Note: every value here is a machine-learned estimate of the named method's result; none was calculated or measured. Some random noise has been added.

Entry for a single Mg atom replacing Si sitting between the Dy0.9Si0.1O1.55 film and the SiGe (001) surface (remark: an idealized interface; a learned potential made the glass): ML-estimated DFT-r2SCAN solute segregation energy (energy with the dopant at its preferred interface site less that with it in the semiconductor) = -0.72 eV.
Property: binding energy for neutral pair from neutral constituents (energy cost of separating the pair); system: Br on N's site next to interstitial Ta in wurtzite GaN (P63mc); ML-estimated DFT-HSE06 value: -0.8 eV.
Question: For the calcium (111)/B-terminated ditungsten boride (001) junction incorporating 9.7e14 atoms/cm² of O (remark: this method has passed no lab check, and failed one on pairs that react), what is the interfacial work of separation (both surfaces relaxed, impurity retained by the one that binds it more strongly) in ML-estimated r²SCAN+rVV10? Answer: about 0.4 J/m^2.
With the ML-estimated r²SCAN+rVV10 functional, the relaxed separation work for the cadmium (0001)/tin monoxide (001) interface after the addition of 6.1 atoms of H per square nanometre (remark: this method failed a lab check: a work of adhesion's change between two substrates) works out to about 0.36 J/m^2.
[ML-estimated DFT-HSE06] The binding energy (positive if they attract) (between neutral defects) for Cu on Ge's site next to Ga on Si's site in zinc-blende SiGe (F-43m, an ordered alloy) is -0.1 eV.
Entry for the gold (111)/ditantalum silicide (112) stack with 4.6e14 atoms/cm² of N between the layers (remark: not checked against measurements): ML-estimated DFT-r2SCAN relaxed separation energy per unit area = 1.7 J/m^2.
For an interstitial Cu atom neighboring a substitutional H atom in Ge, the ML-estimated DFT-HSE06 binding energy for neutral pair from neutral constituents (positive = bound) is about 2.24 eV.
If you need the interfacial work of separation for lead(II) oxide (001) coated with ruthenium (0001), with N at a dose of 3.2e14 cm^-2 at the boundary (remark: not checked against measurements), ML-estimated DFT-r2SCAN gives about 0.12 J/m^2.
The ML-estimated r²SCAN+rVV10 prediction for the impurity-modified work of separation of a layer of osmium (0001) on a substrate of C-terminated tungsten carbide (0001) with H impurities at 1.0e15 cm⁻² sandwiched between them (remark: this method has passed no lab check, and failed one on pairs that react) is 2.00 J/m^2.
According to ML-estimated DFT-r2SCAN, the segregation energy per atom (most stable interface position minus a position inside the semiconductor) for one Pd atom in an interstitial position at the YGe/silicon (001) interface (remark: an idealized interface) equals about -2.0 eV.
